(11-20) hexagonal GdBO3 surface (space group P63cm)
functional: ML-DFT-r2SCAN
E_vac − E_VBM: 5.94 eV

(01-12) rhombohedral Ni2FePaO6 surface (space group R3)
functional: ML-DFT-r2SCAN
E_vac − E_VBM: 5.31 eV

(010) orthorhombic Ca2ZnSbP surface (space group Cmc21)
functional: ML-r2SCAN+rVV10
E_vac − E_VBM: 2.78 eV

LiCu3S2 (space group Ibam), (130) surface
functional: ML-DFT-r2SCAN
E_vac − E_VBM: 4.70 eV

(01-12) rhombohedral Li4Y3AsS8 surface (space group R-3m)
functional: ML-r2SCAN+rVV10
E_vac − E_VBM: 5.41 eV

(201) tetragonal Ag4Cu2NbVS8 surface (space group P-4m2)
functional: ML-DFT-r2SCAN
E_vac − E_VBM: 5.14 eV

(010) orthorhombic BaBe2O3 surface (space group Cmc21)
functional: ML-DFT-PBEsol
E_vac − E_VBM: 4.52 eV

(11-1) monoclinic GeInTe surface (space group P21/m)
functional: ML-r2SCAN+rVV10
E_vac − E_VBM: 4.88 eV

SnSeS (space group P21/c), (100) surface
functional: ML-r2SCAN+rVV10
E_vac − E_VBM: 6.47 eV

(100) triclinic Bi3Al5S12 surface (space group P-1)
functional: ML-DFT-r2SCAN
E_vac − E_VBM: 6.39 eV

(100) orthorhombic KScS2 surface (space group Pnma)
functional: ML-r2SCAN+rVV10
E_vac − E_VBM: 4.37 eV

(010) orthorhombic BiTaO4 surface (space group Pbcn)
functional: ML-DFT-r2SCAN
E_vac − E_VBM: 5.75 eV